* (10-11) FeCd2BaH8 surface (#164), from the bulk band edges: ML-r2SCAN ionization potential 4.2 eV
* SnNa2Se2O (#12): ML-r2SCAN+rVV10 shear modulus 20 GPa